{"formula": "In₂CsSbO₆", "sg": "I4₁/a", "xc": "ML-HSE06", "remark": "without LO-TO splitting", "highest phonon wavenumber at q = 0 (without LO–TO splitting) [cm-1]": 719}